A fitted model's guesses (not calculations):

Within ML-r²SCAN+rVV10, bilayer MnB2Se6 (remark: this method failed a lab check) is found to have a work of separation of 0.316 J/m². bilayer NbTe2Cl2 was studied in ML-r²SCAN+rVV10 (remark: this method failed a lab check), where its work of separation equals 0.247 J/m². bilayer GeInSe was studied in ML-r²SCAN+rVV10 (remark: this method failed a lab check), where its work of separation equals 0.253 J/m². Within ML-r²SCAN+rVV10, bilayer SbPO3 (remark: this method failed a lab check) is found to have a work of separation of 0.316 J/m².